Estimated by a model fitted to DFT

2H-Se₂W (space group P6₃/mmc), tungsten-site copper complexed with tungsten-site calcium
functional: estimated HSE
binding energy Eb (Ca_W[-] + Cu_W[0] -> (Ca_W–Cu_W)[-], positive if bound): 1.31 eV

monoclinic O₂Zr (space group P2₁/c), zirconium-site tungsten complexed with zirconium-site titanium
functional: ML-estimated HSE
binding energy Eb (Ti_Zr[+] + W_Zr[2+] -> (Ti_Zr–W_Zr)[3+], positive if bound): -0.04 eV

wurtzite AlN (space group P63mc), As on Al's site next to Li on Al's site
functional: ML-HSE
binding energy Eb (Fermi energy at mid-gap, positive if bound): 2.36 eV

Rh (space group Fm3̄m), diffusion of interstitial fluorine, fcc
functional: ML-predicted r²SCAN
migration barrier: 0.85 eV

h-BN, antisite nitrogen on the boron sublattice complexed with boron-site indium
functional: ML-HSE
remark: shallow levels aren't counted
acceptor ionization energy (0/-): 4.46 eV

theta-Al₂O₃, fluorine interstitial complexed with aluminum-site tantalum
functional: ML-predicted HSE
binding energy Eb (Fermi energy at mid-gap, positive if bound): 1.62 eV

anatase O₂Ti (space group I4₁/amd), chlorine interstitial complexed with titanium-site niobium
functional: ML-HSE
binding energy Eb (Nb_Ti[+] + Clᵢ[+] -> (Nb_Ti–Clᵢ)[2+], positive if bound): -0.08 eV

AsB (space group F4̄3m), vacancy-mediated niobium diffusion on the boron sublattice, zinc-blende, q=-2
functional: ML-predicted r²SCAN
migration barrier: 3.59 eV

c-Si, vanadium interstitial complexed with a silicon self-interstitial
functional: surrogate HSE
remark: shallow levels aren't counted
donor ionization energy (+/0): 0.36 eV

alpha-quartz O₂Si, chromium interstitial complexed with oxygen-site carbon
functional: surrogate HSE
binding energy Eb (C_O[-] + Crᵢ[0] -> (C_O–Crᵢ)[-], positive if bound): 2.87 eV

4H-CSi, potassium interstitial complexed with silicon-site scandium
functional: estimated HSE
binding energy Eb (Fermi energy at the conduction band edge, positive if bound): 0.81 eV

HfO2 (space group Pca21), Nb on Hf's site next to interstitial Co
functional: estimated HSE
remark: shallow levels aren't counted
Ec − ε(4+/3+): 4.59 eV